Throughout this document, values are a machine-learned model's estimates of what the named functional would produce, not calculations or measurements. Some random noise has been added.

We report the ML-HSE06 complex binding energy (sum of the two neutral formation energies minus that of the neutral pair) for the nearest-neighbour configuration of substitutional Be and substitutional Ba on the Si site in Si as 2.15 eV.
Our ML-HSE06 estimate of the trapping energy (energy released when the neutral cluster binds one more neutral interstitial) for the BiV complex in germanium with an extra Fe atom between lattice sites attached is 3.06 eV.
ML-HSE06 trap binding energy (last interstitial only, all species neutral, positive if trapped) for the complex formed when one Ni atom in an interstitial position joins a monovacancy with one P substituted in its first shell in silicon: about 3.7 eV.
The ML-HSE06 prediction for the defect binding energy (pair and separate parts all uncharged, positive means bound) of Cd substituting for Ge as a nearest neighbour of the Pt_i defect in SiGe (F-43m) is about 1.8 eV.
The ML-HSE06 result for the cluster binding energy (isolated neutral vacancy and dopants minus the neutral cluster) of a single BGeV defect in Si (Fd-3m) is about 0.94 eV.
For one Ru atom in an interstitial position held at a vacancy decorated with one Sn on adjacent substitutional sites in Ge (Fd-3m), we find the ML-HSE06 interstitial binding energy (relative to the existing neutral cluster and a distant neutral interstitial, positive if bound) to be about 3.46 eV.
ML-HSE06 | substitutional La adjacent to substitutional Li on the Si site in Si (Fd-3m) | binding energy (cost of moving the two defects far apart, all species neutral) | 3.8 eV
In the ML-HSE06 description of the nearest-neighbour configuration of the Re-on-Si substitution and the In-on-Ge substitution in SiGe, ordered as zinc blende (the real alloy is random), the neutral-state binding energy is 0.55 eV.
ML-HSE06 predicts the full dissociation energy (cost of separating the cluster into a vacancy and individual dopants, all neutral) for the dopant-decorated vacancy CBeV in Si (Fd-3m) to be 2.0 eV.
For a system consisting of a complex of an interstitial S atom and W on the Ge sublattice at nearest-neighbour separation in Ge, the ML-HSE06 binding energy (energy released when two neutral defects form a neutral pair) is 1.49 eV.
The ML-HSE06 number for the trapping energy (energy released when the neutral cluster binds one more neutral interstitial) of the B2V cluster in Si after capturing an extra Mn atom between lattice sites is 3.7 eV.
